Estimates, from a fitted model

Columns: ML-estimated melting point [K]; ML-estimated volume per atom [Å³]; ML-estimated room-temperature thermal conductivity [W/(cm K)]
H2SeS4: 327 19.58 0.0150
Fe₂ZrO₄: 1843 11.64 0.0320
Ga₂Al: 452 17.98 0.74
Tl₃Sc₃AsI₃O₆: 1227 22.3 0.0105
PRb₄Se₉Te₂: 741 32.5 0.00489
K3Sr3CuCl11: 889 28.2 0.0102
Ni₂Sn: 1326 13.53 0.297
Ho₂Rb₃Cl₉: 1043 30.7 0.0092
CdMn2S4: 1325 20.4 0.0247
BaCF3: 950 16.38 0.0163
NaH₃F₄: 335 10.98 0.0272
Sr21Ga40: 1307 26.0 0.203
In₂Ce: 1540 27.6 0.067
NdP3 (Cmcm): 1485 20.7 0.0264
AgSn: 625 22.2 0.55
CePt3Ge: 1594 18.47 0.069